Values estimated by a neural network for materials that may not exist.

When F on O's site in ZnO (P63mc) (in the growth that favours it most) is calculated with ML-r2SCAN with HSE06 band edges (remark: further charges may be stable), the formation energy with Fermi level in mid gap is -0.7 eV.

When PdGa<sub>2</sub>Sn (P2<sub>1</sub>/m) is calculated with ML-PBEsol+SOC, the resistivity at 300 K is 20 μΩ cm.